The following values are all machine-learning estimates of the named functional's results, rather than calculations or measurements. Some random noise has been added.

For reference, the surrogate HSE binding energy (positive if they attract) (between neutral defects) for interstitial Cl complexed with interstitial Ru in Ge is 0.53 eV.
The E_bind (neutral pair from neutral constituents, energy cost of separating the pair) that surrogate HSE assigns to the Al-W pair (Al_Si–Wᵢ) in zinc-blende GeSi (an ordered alloy) is about 1.2 eV.
Surrogate HSE puts the binding energy (positive if they attract) (between neutral defects) for B substituting for Ge next to vanadium substituting for Ge in zincblende Si0.5Ge0.5 (chemically ordered alloy) at 1.19 eV.
Next is one Ni atom in an interstitial position trapped by the vacancy-centred Bi2V cluster in α-Ge (remark: all defects neutral), where surrogate HSE puts the interstitial-to-cluster binding energy at 1.74 eV.
Surrogate HSE | the Pt(Ge)-Li(i) associate in α-germanium | pair binding energy (positive if bound) for neutral pair from neutral constituents | about 1.3 eV
Note on the defect in diamond cubic elemental silicon made by adding a single B interstitial to a vacancy decorated with four S on adjacent substitutional sites (remark: all defects neutral): binding energy of the added interstitial with surrogate HSE is 1.71 eV.
The entry for the defect in germanium made by adding interstitial Cr to the Al4V complex (remark: all defects neutral) records the surrogate HSE incremental interstitial binding energy as 2.37 eV.
If surrogate HSE is used for Al on Ge's site next to interstitial Na in zinc-blende SiGe (F-43m, an ordered alloy), the resulting binding energy (positive if they attract) (between neutral defects) is 2.0 eV.
With surrogate HSE, the capture energy (drop in energy on adding one neutral interstitial to the neutral cluster) for the SeV cluster in elemental silicon after capturing one Zr atom in an interstitial position is 3.1 eV.
The surrogate HSE data give the interstitial trapping energy (energy before capture minus energy after, neutral charge states throughout) for interstitial Ag bound to a vacant site bordered by two C in substitutional positions in α-germanium as 3.5 eV.
Surrogate HSE puts the binding energy (positive if they attract) (between neutral defects) for S on Ge's site next to interstitial H in zinc-blende SiGe (F-43m, an ordered alloy) at 2.3 eV.
At the surrogate HSE level, the binding energy (positive if they attract) (between neutral defects) for a complex of a substitutional vanadium impurity and a substitutional Se impurity in α-Ge is 1.4 eV.
For the Li_{i}–C_{i} center in Ge, the surrogate HSE binding energy (energy cost of separating the pair) for neutral pair from neutral constituents is about 0.75 eV.
If surrogate HSE is used for a vacant site bordered by one B and two Ge in substitutional positions in diamond cubic Si (Fd-3m) (remark: all defects neutral), the resulting overall binding energy is 1.8 eV.
The entry for a single Cr interstitial attached to a complex of one vacancy and one Mg on adjoining lattice sites in diamond-cubic Ge (Fd-3m) records the surrogate HSE interstitial binding energy (relative to the existing neutral cluster and a distant neutral interstitial, positive if bound) as about 1.99 eV.
Going by surrogate HSE, the complex binding energy (energy cost of separating the pair) for neutral defects for Zn on Ge's site next to interstitial Zn in zinc-blende SiGe (F-43m, an ordered alloy) should be 1.98 eV.
The surrogate HSE functional places the binding energy (positive if they attract) (between neutral defects) for titanium at an interstitial site paired with vanadium at an interstitial site in diamond-cubic Ge (Fd-3m, cubic) at 1.2 eV.
